Neural-network predictions for materials that may not exist (not first-principles results):

When In0.75Ga0.25As/In0.1875Al0.625Ga0.1875As0.25Sb0.75 on InAs(001) is calculated with ML-HSE06 + SOC (remark: this method failed a lab check), the valence-band offset (In0.75Ga0.25As minus In0.1875Al0.625Ga0.1875As0.25Sb0.75) is -0.2 eV.